Values estimated by a neural network for possibly hypothetical materials (not calculations)

yttrium tungsten nitride (YWN<sub>3</sub>) [C2/c, monoclinic], tantalum incorporated on the tungsten sublattice by an ML model of the study of a defect (r²SCAN, against HSE06's band edges) (remark: further charges may be stable) => defect formation energy E<sub>f</sub> (E<sub>F</sub> at midgap, most favorable chemical potentials) 1.19 eV
rubidium vanadium selenide (Rb<sub>2</sub>VSe<sub>5</sub>) [C2, monoclinic], antisite rubidium on the vanadium sublattice, in the growth that favours it most by ML-r²SCAN+rVV10 with HSE06 band edges (remark: further charges may be stable) => midgap formation energy 2.37 eV
Ge4Sb2Te7 [P-1], Mg on Sb's site, in the growth that favours it most by ML-r²SCAN+rVV10 with HSE06 band edges (remark: further charges may be stable) => midgap formation energy 0.00 eV
magnesium sulfide [Fm-3m, cubic], aluminum incorporated on the magnesium sublattice, in the growth that favours it most by ML-r²SCAN with HSE06 band edges (remark: further charges may be stable) => midgap formation energy 0.06 eV
Al<sub>2</sub>AsP [R3m, rhombohedral], nitrogen incorporated on the phosphorus sublattice, in the growth that favours it most by ML-r²SCAN with HSE06 band edges (remark: further charges may be stable) => midgap formation energy 1.70 eV
yttrium(III) telluride [C2/m, monoclinic], hafnium incorporated on the yttrium sublattice, in the growth that favours it most by ML-r²SCAN with HSE06 band edges (remark: further charges may be stable) => midgap formation energy -0.07 eV
BiAsSe<sub>3</sub> [C2/m, monoclinic], vacancy on the selenium sublattice, in the growth that favours it most by ML-r²SCAN+rVV10 with HSE06 band edges (remark: further charges may be stable) => midgap formation energy 0.62 eV
PbO [P4/nmm], F on O's site, in the growth that favours it most by ML-r²SCAN+rVV10 with HSE06 band edges (remark: further charges may be stable) => midgap formation energy -0.18 eV